## cubic GePtTi [F-43m, no. 216], Bi_Ge defect
ML-DD-RSH-CAM results
remark: further charges may be stable
trap level Et − Ev (+/0): 1.4 eV

## monoclinic Br₂O₆Pd [P2₁/c, no. 14], C_O defect
ML-HSE06 results
remark: further charges may be stable
trap level Et − Ev (+/0): 1.1 eV